Surrogate-model predictions

estimated r2SCAN+rVV10 run on HoHg (100) covered by Ti (0001) finished: work of separation = 3.17 J/m²
estimated r2SCAN+rVV10 run on AlInP₂ (100) [zincblende (110)] covered by IrF₃ (101̄4) finished: work of separation = 2.91 J/m²
estimated r2SCAN+rVV10 run on R-3m Sb(0001) on Pnnm Pd2B(101) finished: work of separation = 1.26 J/m²
estimated r2SCAN+rVV10 run on hexagonal CdSe (101̄0) covered by Ir₄Si₅ (101̄) (remark: this method failed a lab check: work of separation) finished: work of separation = 1.13 J/m²
estimated r2SCAN+rVV10 run on Pm-3m AuZn(110) on Pnma PtSi(100) finished: work of separation = 2.47 J/m²
estimated r2SCAN+rVV10 run on Pm-3m FeNi3(100) on Pca21 HfO2(110) (remark: this method failed a lab check: work of separation) finished: work of separation = 2.15 J/m²
estimated r2SCAN+rVV10 run on Ru (101̄0) covered by Ti (0001) finished: work of separation = 6.09 J/m²
estimated r2SCAN+rVV10 run on CuZn (110) in contact with Si-terminated W5Si3-type W₅Si₃ (110) (remark: this method has passed no lab check, and failed one on pairs that react) finished: work of separation = 2.53 J/m²
estimated r2SCAN+rVV10 run on TiO₂ (110) [P4₂/mnm] covered by TaRu (110) (remark: this method failed a lab check: work of separation) finished: work of separation = 2.63 J/m²
estimated r2SCAN+rVV10 run on Bi₁₂SiO₂₀ (110) covered by NiAl (110) (remark: this method failed a lab check: work of separation) finished: work of separation = 1.39 J/m²
estimated r2SCAN+rVV10 run on HfSe₂ (0001) covered by Sc₅Si₃ (0001) (remark: this method failed a lab check: work of separation) finished: work of separation = 1.53 J/m²
estimated r2SCAN+rVV10 run on SrCN₂ (011̄2) covered by monoclinic Ga₂O₃ (100) finished: work of separation = 0.96 J/m²